Learned estimates of DFT results for possibly hypothetical materials (not simulated directly).

With ML-r2SCAN meta-GGA, we obtain for Hf2Si on AlGaAs2(001) an interfacial energy γ of 0.60 J/m2.
With ML-r2SCAN meta-GGA, we obtain for AuIn2 deposited on AlSb(001) an interfacial energy γ of 0.53 J/m2.
With ML-r2SCAN meta-GGA, we obtain for ZrOs deposited on H-terminated diamond(111) an interfacial energy γ of 1.18 J/m2.
Calculations on CoZn13 on N-terminated diamond(110) with ML-r2SCAN meta-GGA yield an interfacial energy γ of 5.07 J/m2.
Calculations on IrO2 deposited on AlGaN2(0001) with ML-r2SCAN meta-GGA yield an interfacial energy γ of -2.62 J/m2.
Calculations on PdCu3 deposited on InGaP2(001) with ML-r2SCAN meta-GGA yield an interfacial energy γ of 0.52 J/m2.
Calculations on Er3Si5 deposited on α-Ga2O3(0001) with ML-r2SCAN meta-GGA yield an interfacial energy γ of -4.42 J/m2.
With ML-r2SCAN meta-GGA, we obtain for LaGe on ZnO(0001) an interfacial energy γ of -4.03 J/m2.
Calculations on Pd3Sn deposited on O-terminated diamond(001) with ML-r2SCAN meta-GGA yield an interfacial energy γ of -0.55 J/m2.
Calculations on Y3Si5 deposited on β-Ga2O3(100) with ML-r2SCAN meta-GGA yield an interfacial energy γ of -3.39 J/m2.
Calculations on Pd3Sn deposited on 4H-SiC(0001) with ML-r2SCAN meta-GGA yield an interfacial energy γ of 1.06 J/m2.
With ML-r2SCAN meta-GGA, we obtain for Re deposited on ZnS(001) an interfacial energy γ of 1.74 J/m2.
With ML-r2SCAN meta-GGA, we obtain for Hf2Si on AlN(000-1) an interfacial energy γ of 2.02 J/m2.
Calculations on VNi3 deposited on AlSb(001) with ML-r2SCAN meta-GGA yield an interfacial energy γ of 0.63 J/m2.
Calculations on W deposited on AlGaAs2(110) with ML-r2SCAN meta-GGA yield an interfacial energy γ of 1.95 J/m2.
With ML-r2SCAN meta-GGA, we obtain for Ni4B3 deposited on Si(001), with In segregated at the interface an interfacial energy γ of 0.86 J/m2.
With ML-r2SCAN meta-GGA, we obtain for HfSi2 on ZnO(0001) an interfacial energy γ of -3.14 J/m2.
Calculations on Ni3Si deposited on Ga2AsSb(001) with ML-r2SCAN meta-GGA yield an interfacial energy γ of 1.11 J/m2.
With ML-r2SCAN meta-GGA, we obtain for CaSi deposited on AlSb(001) an interfacial energy γ of -0.16 J/m2.
With ML-r2SCAN meta-GGA, we obtain for Sc5Sn3 deposited on 3C-SiC(001) an interfacial energy γ of 1.64 J/m2.
With ML-r2SCAN meta-GGA, we obtain for Au2Ga deposited on CdSe(0001) an interfacial energy γ of 0.30 J/m2.
With ML-r2SCAN meta-GGA, we obtain for TiOs deposited on 3C-SiC(110) an interfacial energy γ of 2.18 J/m2.
With ML-r2SCAN meta-GGA, we obtain for RhAs deposited on InGaAs2(001) an interfacial energy γ of 0.82 J/m2.
Calculations on LaPd5 deposited on Ga2AsP(001) with ML-r2SCAN meta-GGA yield an interfacial energy γ of -0.15 J/m2.
With ML-r2SCAN meta-GGA, we obtain for TaB2 on In2AsP(110) an interfacial energy γ of 1.24 J/m2.
With ML-r2SCAN meta-GGA, we obtain for ZrVSi on AlGaN2(0001) an interfacial energy γ of 0.45 J/m2.
Calculations on Ti3AlC2 on AlGaN2(000-1) with ML-r2SCAN meta-GGA yield an interfacial energy γ of -2.42 J/m2.
With ML-r2SCAN meta-GGA, we obtain for LaIr2 deposited on Cd2SeTe(001) an interfacial energy γ of -0.14 J/m2.
With ML-r2SCAN meta-GGA, we obtain for Ta2AlC deposited on ZnO(0001) an interfacial energy γ of -3.33 J/m2.
Calculations on ZrGa2 deposited on ZnO(000-1) with ML-r2SCAN meta-GGA yield an interfacial energy γ of -1.99 J/m2.
Calculations on Rh3Se8 deposited on Ge(110) with ML-r2SCAN meta-GGA yield an interfacial energy γ of 0.47 J/m2.
Calculations on ZrAl3 deposited on AlGaN2(000-1) with ML-r2SCAN meta-GGA yield an interfacial energy γ of 0.46 J/m2.